Learned estimates of DFT results for real and hypothetical materials (not simulated directly):

| Formula | Space group | Theory | Volume scaling exponent of the magnetic moment |
|---|---|---|---|
| RbCrO₂ | R3̄m, #166 | ML-r2SCAN+U | 0.19 |
| Ag₂NiGaF₇ | Imma, #74 | ML-r2SCAN+U | 0.00 |
| Ti3Mo2C3N2 | P63/mmc | ML-DFT (r2SCAN) | 5.19 |
| Hf9Sc3Al3Re4Ag5 | C2 | ML-DFT (r2SCAN) | 2.60 |